Learned estimates of DFT results for known or invented materials (not calculations).

1. Sr2SnO2(O2) (space group P-1, triclinic), (001) facet: ML-r²SCAN+U+rVV10 ionization potential (IP) 4.49 eV
2. K3TaSe4 (space group Pmn2_1, orthorhombic), (010) facet: ML-r²SCAN+rVV10 ionization potential (IP) 4.44 eV
3. Ca3PbSe4 (space group Pmmm, orthorhombic), (201) facet: ML-r²SCAN+rVV10 ionization potential (IP) 4.64 eV
4. LiBeAl7Te18 (space group P-1), (001) surface: ML-r2SCAN ionization potential (IP) 5.23 eV